Estimates, from a fitted model

# ML-estimated bulk modulus [gigapascals]; ML-estimated formation enthalpy [eV/atom]; ML-estimated atomic volume Ω [Å³]; ML-estimated highest Raman-active frequency [cm⁻¹]; ML-estimated shear modulus G [GPa]
Sr2O2C2: 66, -1.90, 16.5, 1960, 22.2
NdV4GaHg2O15: 92, -2.23, 14.0, 962, 31.5
Zn0.4Co0.6Br2O6: 31.8, -0.30, 14.7, 883, 17.8
CeY12: 40.2, -0.07, 33, 156, 22.5
Ca3Sn2O7: 147, -2.73, 12.8, 701, 74
FeH2: 117, 0.00, 6.2, 1640, 71
Ag3InF6: 57, -1.76, 14.8, 496, 12.2
Mn2Fe0.75Co1.25P2: 141, -0.60, 11.7, 441, 94